Rough figures, taken from calculations and perturbed at random.

With exchange and correlation described by approximate hybrid DFT (HSE06), the interface segregation energy E_seg with respect to bulk Ge for Mg_Ge at the GaAs/Ge(110) heterointerface (1.46 x 10^14 cm^-2) is about -0.49 eV.
Going by approximate DFT (r2SCAN), the E(solute at interface) − E(solute in bulk Si0.5Ge0.5) for Cu as an interstitial at the interface of Si0.5Ge0.5 on Si(001) (0.84×10¹⁴ per cm²) (remark: another sort of site lies lower; the alloy is an ordered stand-in) should be about -0.32 eV.
The approximate hybrid DFT (HSE06) E(solute at interface) − E(solute in bulk In0.5Ga0.5As) for the P-on-As substitutional defect at the interface of In0.5Al0.5As on (001)-oriented In0.5Ga0.5As (1.44 x 10^14 cm^-2) is about -0.02 eV.
Our approximate DFT (r2SCAN) estimate of the interface segregation energy E_seg with respect to bulk Si for an interfacial Ga_Ge or Ga_Si defect in the Ge/Si(001) heterostructure (0.84 x 10^14 cm^-2) is about -0.5 eV.
Result for H_i at the AlAs/GaAs(001) heterointerface (1.56 x 10^14 cm^-2) (remark: a nearly equal site gives another shift), approximate hybrid DFT (HSE06) level, E(solute at interface) − E(solute in bulk AlAs): 0.03 eV.
Question: For Cu as an interstitial at the interface of In0.25Ga0.75As on GaAs(001) (1.56×10¹⁴ per cm²), what is the E(solute at interface) − E(solute in bulk In0.25Ga0.75As) in approximate hybrid DFT (HSE06)? Answer: about 0.13 eV.
If you need the interface segregation energy E_seg with respect to bulk Si for sulfur substituted for germanium or silicon at the interface of Si0.5Ge0.5 grown on Si(111) (0.65 x 10^14 cm^-2) (remark: the alloy is an ordered stand-in), approximate DFT (r2SCAN) gives about 0.06 eV.
